Estimates, from a fitted model

# ML-estimated elastic constant C11 [GPa]; ML-estimated thermal conductivity [W/m·K]; ML-estimated linear thermal expansion coefficient [10⁻⁶/K]; ML-estimated rigidity modulus [GPa]; ML-estimated formation enthalpy [eV per atom]
Tc$_{4}$Gd$_{2}$O$_{17}$ 82 2.19 14 23.5 -2.04
CdNd$_{2}$O$_{4}$ [Fd$\bar{3}$m, cubic] 168 2.92 7.9 43.1 -3.01
Ru$_{0.92}$Fe$_{0.08}$Te$_{1.95}$ 217 5.7 9 76 -0.38
InB2Mo5 398 21.9 7.6 116 -0.22
V$_{0.4}$Nb$_{0.6}$ 234 18.9 8.0 37.5 -0.04
Al$_{4}$Ca$_{9}$Sb$_{10}$ 76 1.43 15 25.2 -0.88
Nb0.15Mo0.85 424 114 5.7 118 -0.07
Al$_{0.8}$Co$_{6.32}$Ge$_{0.0264}$W$_{0.8536}$ 275 19.8 11 98 -0.10
INi$_{3}$ 141 18.2 17 28.8 -0.09
Dy4TmMo4AsO18 244 2.28 7.6 59 -2.85
TlBr0.76Cl0.24 37.7 0.410 34 8.8 -0.94
Zr$_{0.01}$Pd$_{0.99}$O [Fm$\bar{3}$m, cubic] 248 16.5 6.4 41.8 -0.65
Mn3In2(GeO4)3 [Ia-3d] 244 4.19 6.7 64 -2.03
InAsO$_{4}$ 189 10.6 6.2 45.1 -1.69
Ag$_{0.55}$Ge$_{0.45}$ 118 20.1 19 24.5 0.08
BSe 218 80 9 36.2 -0.39
CaN 106 5.4 16 38.8 -0.83
Sr$_{2}$Ge$_{3}$ [P$\bar{4}$c2, tetragonal] 83 5.7 17 26.5 -0.57
B$_{2}$Ru$_{2}$O$_{7}$ [Fd$\bar{3}$m, cubic] 452 13.4 4.5 116 -1.82
Pb$_{3}$Ta$_{2}$MgO$_{9}$ 165 1.46 7.2 62 -2.37
CSe 9.5 6.1 26 3.92 0.64
NaCsCl2 38.3 0.91 42 9.7 -2.21
Hg0.96Sr0.04S 62 0.63 16 14.2 -0.32
KCl$_{0.4}$Br$_{0.6}$ 37.0 3.02 39 8.4 -2.13
Zr$_{0.65}$Y$_{0.35}$Co$_{2}$ 202 13.0 11 59 -0.33
AlTaY$_{2}$O$_{7}$ 303 1.65 8 98 -3.63
MoC 618 130 4.9 238 -0.19
Pt$_{4}$Mg$_{9}$ 121 61 16 36.3 -0.64
SnNb$_{1.96}$Ta$_{0.04}$O$_{7}$ 263 2.65 3.5 73 -2.55
V$_{3}$Sr$_{5}$BrO$_{12}$ 106 1.88 13 33.7 -3.04
Hf$_{0.9}$Nb$_{0.1}$C$_{0.97}$ 512 28.1 7.4 196 -1.07
Br$_{3}$Ca$_{5}$F$_{11}$Zn$_{2}$ 111 1.72 17 25.1 -3.41